| Compound | Symmetry | Functional | Remark | Minimum lattice thermal conductivity κ_min [W m-1 K-1] |
|---|---|---|---|---|
| Mn2PtZn | F-43m | ML-r2SCAN | probably metallic, and in good metals electrons carry most of the heat | 0.754 |